Learned estimates of DFT results for possibly hypothetical materials.

R-3c titanium(III) oxide (0001)/I4_1/a calcium tungstate (101) interface, coincidence cell 2; ML-r²SCAN+rVV10 (remark: this method failed a lab check); ideal work of separation 1.50 J m-2
barium fluoride (BaF2) [Fm-3m]; ML-HSE06; ion-clamped dielectric constant 2.19